crystalline Zr3NbC4 on amorphous HfO2 was studied in ML-r²SCAN (remark: a learned potential made the glass), where its rigid work of separation equals 1.72 J m-2.

Within ML-r²SCAN, Mg3Si on amorphous SiO2 (remark: a learned potential made the glass) is found to have a rigid work of separation of 1.30 J m-2.

Within ML-r²SCAN, RhV on amorphous ZrO2 (remark: a learned potential made the glass) is found to have a rigid work of separation of 2.95 J m-2.

Within ML-r²SCAN, the a-HfO2–Ru3Re interface, with 7 O/nm² at the interface (remark: a learned potential made the glass) is found to have a rigid work of separation of 2.16 J m-2.